crystal, theory, remark, result
"amorphous MgO-TiO2 (37 mol% TiO2, balance MgO)", ML-r2SCAN, a learned potential made the glass, predicted electronic band gap taking tail states into account 3.24 eV
amorphous Si0.48Sc0.4Al0.12O1.61N0.08, ML-r2SCAN, a learned potential made the glass, predicted electronic band gap taking tail states into account 3.81 eV
amorphous Se58Ge25Te17, ML-HSE06, a learned potential made the glass, predicted bandgap without tail states 2.04 eV
amorphous S70Si21Ga9, ML-HSE06, a learned potential made the glass, predicted bandgap without tail states 3.25 eV